Surrogate-model predictions

Crystal	Case	Method	Binding energy (positive if they attract) (C_O(0) + Hf_Al(+1) → C_O–Hf_Al(+1)) [eV]
θ-Al2O3	C on O's site next to Hf on Al's site	surrogate HSE06	0.05